Rough figures, taken from calculations and perturbed at random.

Question: For interstitial Ar diffusion in rutile titanium dioxide (charge state 0) (remark: In r2SCAN a form with the displaced host atom further from the guest, or the host further rearranged, lies up to 0.3 eV below the lowest compact form), what is the migration energy barrier along the [0 0 1] direction in approximate HSE06? Answer: 1.24 eV.
Within approximate HSE06, the energy barrier for migration within the (0 0 1) plane for interstitial Na diffusion in rhombohedral yttrium oxyfluoride (charge state +1) comes to 3.21 eV.
The ΔEm for 3D migration for vacancy-mediated vanadium diffusion on the Ti sublattice in hcp titanium (remark: The search reached its limit of time before it had tried every likely hop, so a lower path is likelier than usual), according to approximate r2SCAN, is 0.8 eV.
System: As migration by the interstitial mechanism in GaP (F-43m, zinc-blende, charge +1); functional: approximate HSE06; ΔEm for 3D migration: 0.78 eV.
Within approximate r2SCAN, the migration energy barrier along the [0 1 0] direction for interstitial F diffusion in zircon-type ZrSiO₄ (charge state +1) (remark: At the highest saddle the closed shell isn't the lowest electronic state) comes to 1.61 eV.
The entry for interstitial N diffusion in zinc-blende ZnS (charge state +1, unpaired electrons: 2) (remark: If the spin changes on the way, to 0 unpaired electrons, the barrier in r2SCAN could be as low as 1.32 eV; If the spin changes on the way, to 0 unpaired electrons, the barrier in HSE06 could be as low as 1.35 eV; In r2SCAN, in the smaller cell, this record's own spin lies at only 1.59 eV at the highest saddle of the path with 0 unpaired electrons) records the approximate r2SCAN ΔEm for 3D migration as 2.35 eV.
Property: ΔEm for 3D migration; system: interstitial Mg diffusion in zinc-blende boron arsenide (charge state +2); approximate HSE06 value: about 1.77 eV.
With approximate r2SCAN, the ΔEm for 3D migration for vacancy-mediated Co diffusion on the Ru sublattice in Ru (ruthenium) is about 2.69 eV.
In the approximate r2SCAN description of interstitial Br diffusion in β-silicon nitride (charge state +1), the migration energy barrier along the [0 0 1] direction is about 0.09 eV.
The table lists the approximate HSE06 migration energy barrier along the [0 0 1] direction for interstitial As diffusion in polar orthorhombic hafnium oxide (charge state +5) as about 2.95 eV.
Evaluating the energy barrier for migration within the (0 0 1) plane for interstitial Cr diffusion in rhombohedral yttrium oxyfluoride (charge state +3, unpaired electrons: 3) (remark: r2SCAN's barrier changed by +0.56 eV from the smaller supercell to the larger, so it may not be converged in the cell's size; In r2SCAN the search met a form with two or more host atoms on other elements' sites, 2.6 eV under the path's top) with approximate HSE06 gives 3.24 eV.
The approximate HSE06 result for the ΔEm for 3D migration of interstitial Au diffusion in fluorite-type calcium fluoride (charge state +1) is 1.43 eV.
In approximate r2SCAN, the ΔEm for 3D migration associated with interstitial Ti diffusion in bixbyite yttrium oxide (charge state +4) (remark: r2SCAN's barrier changed by -0.51 eV from the smaller supercell to the larger, so it may not be converged in the cell's size) is about 1.9 eV.
The ΔEm for 3D migration for vacancy-mediated Ga diffusion on the Zn sublattice in ZnTe (zinc telluride) (charge state -1), according to approximate r2SCAN, is 1.7 eV.
Using approximate r2SCAN, we find that the ΔEm for 3D migration for vacancy-mediated P diffusion on the Te sublattice in ZnTe (zinc telluride) (charge state +1) is 2.7 eV.
